Crystal & Symmetry & Method & Static dielectric constant ε$_{0}$ \\
\hline
Ni(BF$_{4}$)F & P$\bar{1}$ & ML-r2SCAN+U, with HSE06's ε∞ & 4.0 \\
Rb2AlBO4 & Cmcm & ML-r2SCAN & 7 \\
KHSiO$_{3}$ & Pmn2$_{1}$ & ML-r2SCAN & 5.9 \\
ZnNbF6 & I4/m & ML-r2SCANh & 8 \\
Zn$_{3}$AlAsSe$_{3}$ & Pmn2$_{1}$ & ML-HSEsol & 9 \\
ordered Mg$_{0.75}$Cd$_{0.25}$Te & I$\bar{4}$2m & ML-r2SCAN & 8 \\
PrLuO$_{3}$ perovskite & - & ML-r2SCAN & 29 \\
La2O2(CN2) & P-3m1 & ML-r2SCAN & 13 \\
K$_{2}$Sr$_{2}$ThGa$_{4}$O$_{11}$ & P2$_{1}$ & ML-r2SCAN & 12 \\
LuCu3S3 & R-3 & ML-r2SCAN and r2SCAN+rVV10 & 15 \\
LiHoB3Se5 & P-6m2 & ML-r2SCAN+U and HSE06 & 10 \\
ScInSi2Sn2O12 & P321 & ML-r2SCAN+U and HSE06 & 11 \\
Cs$_{2}$Pt(CO)$_{4}$ & Imma & ML-r2SCAN & 5.4 \\
platinum(IV) oxide & Pnnm & ML-r2SCAN & 15 \\
SrGeSeO$_{6}$ & P312 & ML-r2SCAN & 9 \\
Lu$_{2}$TiSnS$_{7}$ & Pm & ML-r2SCAN & 23 \\
Sc2AlGaN4 & P3m1 & ML-B3LYP & 15 \\
PbWO$_{3}$F$_{2}$ & P2$_{1}$ & ML-r2SCAN & 27 \\
Nb2Cu6SnWS13 & P422 & ML-r2SCAN and r2SCAN+rVV10 & 8 \\
Cd$_{4}$B$_{6}$O$_{12}$S & I$\bar{4}$3m & ML-r2SCAN & 8 \\
Y$_{2}$Si$_{8}$Bi$_{7}$BO$_{31}$ & I$\bar{4}$ & ML-r2SCAN & 21 \\
triclinic NbBiO$_{4}$ & - & ML-r2SCAN & 52 \\
LaC$_{2}$IO$_{6}$ & C2/c & ML-r2SCAN & 10 \\
Bi$_{2}$MnCrO$_{6}$ & P$\bar{1}$ & ML-r2SCAN+U and HSE06 & 49 \\